Estimates, from a fitted model

Table. ML-estimated thermal conductivity [W m⁻¹ K⁻¹].
DyO₆ScTb₂ 2.13
AlS₂ 4.66
CuCo₀.₄₁Sn₁.₅₉S₄ 1.05
FeNiO2 10.8
monoclinic Sc₀.₂₃Yb₁.₇₇Si₂O₇ (#12) 4.22
lithium gadolinium tetrafluoride (LiGdF₄) 4.30
CaMg(GeO3)2 5.4
LiTlI₂ 0.369